SrHf2SnTe6 in Pmn21, no. 31 | ML-HSEsol | static dielectric constant: 37
ordered Sn0.25Si0.75 in C2, no. 5 | ML-r²SCAN and r²SCAN+rVV10 | static dielectric constant: 14
Rb2AgF5 in P4/mmm, no. 123 | ML-r2SCAN | static dielectric constant: 7
Y3Mn2SbSeS7 in Cm | ML-r²SCAN+rVV10, with PBEsol+U's ε∞ | static dielectric constant: 27
KRbTa4O11 in P1 | ML-r²SCANh | static dielectric constant: 38
CuP3O9 in P-1 | ML-r²SCAN and HSE06 | static dielectric constant: 7
CsAg4Ge3PbF15 in P21 | ML-r²SCAN and HSE06 | static dielectric constant: 12
Mg24Ni7CoO32 in Pm-3m, no. 221 | ML-r²SCAN+U, with HSE06's ε∞ | static dielectric constant: 10
Ba3ZrO5 in C2/m, no. 12 | ML-r²SCAN and r²SCAN+rVV10 | static dielectric constant: 30
CdC4Br2H4Cl2 in C2/m, no. 12 | ML-r²SCAN and r²SCAN+rVV10 | static dielectric constant: 5.2
SrCo2Nb2O8 in I41/acd, no. 142 | ML-r²SCAN+U, with HSE06's ε∞ | static dielectric constant: 14
Sc2ZrO5 in Amm2, no. 38 | ML-r2SCAN | static dielectric constant: 15